1. a-Ta₃₃.₂Al₁.₇O₂₄.₁N₄₁: ML-r2SCAN with HSE06's shift (remark: a learned potential made the glass; this method failed a lab check) predicted Tauc gap 3.06 eV
2. Mg2(BSe3)F [R-3c]: ML-r²SCAN (remark: without LO-TO splitting) top zone-centre optical mode 915 cm^-1
3. ZnMoO4 [P63/mmc]: ML-HSE predicted band gap Eg 4.89 eV
4. cubic InRh₃Si [Pm3̄m]: ML-r²SCAN plasma frequency 3.09 eV